Machine-learning estimates, not calculations

FePt(100)/PtSn₂(111) stack
functional: surrogate r²SCAN+rVV10
W_sep: 2.37 J/m²

Pt₂Ge₃(201)/SiC₂N₄(100) stack
functional: surrogate r²SCAN+rVV10
remark: this method failed a lab check: work of separation
W_sep: 0.78 J/m²

MnPt(110)/GaSb(110) stack
functional: surrogate r²SCAN+rVV10
remark: this method failed a lab check: work of separation
W_sep: 2.02 J/m²

Cu₃Al(001)/FeNi(101) stack
functional: surrogate r²SCAN+rVV10
W_sep: 3.81 J/m²

Pm-3m LaPd3(100) on I4/mcm W2B(211)
functional: surrogate r²SCAN+rVV10
W_sep: 4.19 J/m²

Ti₅Si₄(101)/PdGa(100) stack
functional: surrogate r²SCAN+rVV10
W_sep: 2.82 J/m²

P63/mmc MnBi(10-10) on Pnma Ca3SiO(110)
functional: surrogate r²SCAN+rVV10
remark: this method failed a lab check: work of separation
W_sep: 1.08 J/m²

P63/mmc TaS2(0001) on R-3m Bi2Te2S(0001)
functional: surrogate r²SCAN+rVV10
remark: this method failed a lab check: work of separation
W_sep: 0.3 J/m²